Machine-learning estimates for known or invented materials (not calculations):

formula  symmetry  method  maximum plasma frequency [eV]
Co2Sn4Y3  No. 12  ML-DFT (r2SCAN)  2.27
Ag3GaNb3O8  No. 12  ML-DFT (r2SCAN)  3.13
Si6Ni5Hg4Br5  P21/m  ML-DFT (r2SCAN)  3.75
As8Ta  No. 139  ML-DFT (r2SCAN)  6.07
Zr3Nb2Os3  P63/mcm  ML-DFT (r2SCAN)  3.45
Fe6IrNi5Pt3Rh  No. 8  ML-DFT (r2SCAN)  4.48
CaMg3Al2  C2/m  ML-DFT (r2SCAN)  4.64
Nb2NiS4Te  No. 63  ML-r²SCAN+rVV10  1.90
AlBaPt2Sc  No. 119  ML-DFT (r2SCAN)  4.03
Ag2Te3  Immm  ML-r²SCAN+rVV10  7.60
YIrPdC3  C2/m  ML-DFT (r2SCAN)  3.72
As4Fe3Ni9P8Sr6  No. 3  ML-DFT (r2SCAN)  2.42
CNb2Sn3  No. 164  ML-r²SCAN+rVV10  6.29
W2Ni3Ru4  C2/m  ML-DFT (r2SCAN)  4.39
InPd2SnSr  No. 129  ML-DFT (r2SCAN)  5.26
ordered Hf1.5Ti0.5Rh  No. 99  ML-DFT (r2SCAN)  4.25
CuLa2Pt4Sb3  No. 115  ML-DFT (r2SCAN)  4.04
Co4In12Ir2Zn3  No. 123  ML-DFT (r2SCAN)  3.10
Ga7Ir7Nd3Ni7S32  No. 115  ML-DFT (r2SCAN)  0.42
Gd9Mn4Co2Pt9  P4/n  ML-DFT (r2SCAN)  2.64
Cu2Pd6Rh  P42/mnm  ML-DFT (r2SCAN)  4.56
Ir4Sc3Ti  No. 12  ML-DFT (r2SCAN)  6.00
BiNiPtO6  P42nm  ML-DFT (r2SCAN)  0.56
AuRu3Sc2  No. 194  ML-DFT (r2SCAN)  4.30
LiNi6Sn2Sb2Rh  Pmm2  ML-DFT (r2SCAN)  5.14
CFe2Ge2Lu2  No. 12  ML-DFT (r2SCAN)  2.17
MnTaTe4  No. 10  ML-r²SCAN+rVV10  3.26
Co5Si2  C2/c  ML-DFT (r2SCAN)  3.92
AlSrY4  No. 123  ML-DFT (r2SCAN)  2.65
SrSi2Ge2Ir3Pt5  Cm  ML-DFT (r2SCAN)  4.06
Y2RuRh3Si4  P-4m2  ML-DFT (r2SCAN)  5.15
Mg4P2Zr  No. 15  ML-DFT (r2SCAN)  2.98